Values estimated by a neural network for real and hypothetical materials:

MgTi2O2(PO4)2 (#14)
functional: ML-r2SCAN and HSE06
total (electronic + ionic) dielectric constant: 11.2

RbPrO2 (R-3m)
functional: ML-r²SCAN
total (electronic + ionic) dielectric constant: 17.7

LiMoP2O7 (P21)
functional: ML-r2SCAN+U and HSE06
total (electronic + ionic) dielectric constant: 5.78

Si6O9(BO3)N (#174)
functional: ML-r²SCAN
total (electronic + ionic) dielectric constant: 3.91

Ca4AlInGa2Te10 (#36)
functional: ML-r²SCAN
total (electronic + ionic) dielectric constant: 16.5

BaPbGa4O8 (Imm2)
functional: ML-r²SCAN
total (electronic + ionic) dielectric constant: 16.3

BeAl9BO16 (#160)
functional: ML-r²SCAN
total (electronic + ionic) dielectric constant: 8.4

CsVBr3 (#194)
functional: ML-r2SCAN+U+rVV10 and HSE06
total (electronic + ionic) dielectric constant: 6.01

TaNi4O10 (#38)
functional: ML-r2SCAN+U and HSE06
total (electronic + ionic) dielectric constant: 12.7

Ca3Cr2Si3O12 (#230)
functional: ML-r2SCAN+U and HSE06
total (electronic + ionic) dielectric constant: 8.9

BeMgSn2As4 (#82)
functional: ML-r²SCAN
total (electronic + ionic) dielectric constant: 13.2

ZnAlNS (#160)
functional: ML-HSEsol
total (electronic + ionic) dielectric constant: 8.5